Surrogate-model predictions

tantalum nitride (112̄0) (P6̄2m) on a niobium(110) (Im3̄m) substrate by estimated r2SCAN+rVV10 => work per unit area to separate the interface into two free surfaces 4.56 J/m2
Co₂MnGa(100) (Fm3̄m) on a CZTSe(100) (I4̄) substrate by estimated r2SCAN+rVV10 (remark: this method failed a lab check: work of separation) => work per unit area to separate the interface into two free surfaces 2.49 J/m2
Sr₂PdO₃(001) (Immm) on a Sb₂TeSe₂(0001) (R3m) substrate by estimated r2SCAN+rVV10 => work per unit area to separate the interface into two free surfaces 0.44 J/m2
Sc₃InN(100) (Pm3̄m) on a lithium(110) (Im3̄m) substrate by estimated r2SCAN+rVV10 => work per unit area to separate the interface into two free surfaces 1.46 J/m2